Rough figures, taken from calculations and perturbed at random.

With exchange and correlation described by approximate r2SCAN+rVV10 with HSE06 band edges, the conduction band lineup (CuInO2 measured from SrCN2) for R-3m CuInO2(11-20) on R-3m SrCN2(01-12) is -2.2 eV.
With the approximate r2SCAN+rVV10 with HSE06 band edges functional, the conduction band lineup (ZrSe2 measured from HfS2) for the ZrSe2/HfS2 vdW heterojunction works out to about 0.10 eV.
Our approximate r2SCAN meta-GGA estimate of the segregation energy at the most favourable site for the B impurity in Rh at T = 700 K is about -0.79 eV.
The value we adopt for the approximate r2SCAN meta-GGA E_mig within the (1 0 0) plane of carbon interstitial migration in zirconium(IV) oxide (P21/c, monoclinic, doubly negative) is about 2.43 eV.
Turning to Hf on Al's site next to Y on Al's site in wurtzite AlN (P63mc), the approximate HSE06 hybrid DFT binding energy (energy cost of separating the pair) for neutral pair from neutral constituents amounts to about 0.9 eV.
Within the approximate r2SCAN+rVV10 approximation, the unrelaxed work of adhesion for ML SnSe2 supported on TaN(100) (remark: the sheet didn't stay whole) takes the value 3.9 J/m².
[approximate r2SCAN meta-GGA] The unrelaxed W_sep for crystalline Ta3NbC4/a-ZrO2, with 2 interfacial O atoms per nm² (remark: a learned potential made the glass) is about 4.21 J/m².
The entry for an oxygen vacancy defect adjacent to a nitrogen atom occupying an oxygen lattice site in zircon (ZrSiO4) records the approximate HSE06 hybrid DFT metastable (0/-1) charge transition level below the CBM as about 2.7 eV.
For the Si-on-Si0.75Ge0.25(001) heterojunction with Sb incorporated on an interfacial Ge or Si lattice site (1.66×10¹⁴ cm⁻²) (remark: the alloy is an ordered stand-in), approximate HSE06 hybrid DFT gives the E(solute at interface) − E(solute in bulk Si0.75Ge0.25) as about 0.0 eV.
For a titanium atom occupying a hafnium lattice site adjacent to an indium atom occupying a hafnium lattice site in m-hafnium(IV) oxide, we find the approximate HSE06 hybrid DFT binding energy (energy cost of separating the pair) for neutral pair from neutral constituents to be about 0.52 eV.
We consider Al for Si in plane 3 (site 1, with 4 Si as neighbours) at a contact of amorphous Ti0.50Si0.50 on Si, sample 4, for which the approximate r2SCAN (VASP, relaxed) electron SBH shift is about 0.4 eV.
The table lists the approximate r2SCAN+rVV10 with HSE06 band edges conduction band lineup (AlGaAs2 measured from Pb2ZrTiO6) for tetragonal AlGaAs2(001) [zincblende (100)]/tetragonal Pb2ZrTiO6(110) [perovskite (100)] as about -0.2 eV.
Density functional theory with approximate HSE06 (Ansatz, unrelaxed) puts the electron SBH shift for the amorphous Ti0.50(Si,Ge)0.50 contact to Si0.5Ge0.5 with Sb replacing Ge in the film (wide sample 4, site 6, neighbouring atoms 5 Ti, 1 Ge and 1 Si) at about 0.0 eV.
Estimated conduction band lineup (Sb2Se3 measured from GeTe) for orthorhombic Sb2Se3(100)/cubic GeTe(100) (approximate r2SCAN+rVV10 with HSE06 band edges): -0.1 eV.
